Learned estimates of DFT results:

Compound & Theory & Work per unit area to rigidly separate the interface [J m-2] \\
\hline
Cu(111) contact to single-layer ZrS$_{3}$ & ML-r2SCAN+rVV10 & 1.50 \\
RhTe$_{2}$ contact to single-layer GaSe & ML-r2SCAN+rVV10 & 0.26 \\
Cu(110) contact to single-layer Bi$_{2}$Se$_{3}$ & ML-r2SCAN+rVV10 & 1.64 \\
CoSi$_{2}$(111) contact to single-layer WSSe (Se side down) & ML-r2SCAN+rVV10 & 0.37 \\
ZrSiSe contact to single-layer BiOCl & ML-r2SCAN+rVV10 & 0.22 \\
In(001) contact to single-layer h-BN & ML-r2SCAN+rVV10 & 0.28 \\
monolayer α-In2Se3 (tetrahedral In down) on Ti(0001) & ML-r2SCAN+rVV10 & 6.12 \\
Mg(10$\bar{1}$0) contact to single-layer ZrS$_{2}$ & ML-r2SCAN+rVV10 & 1.13 \\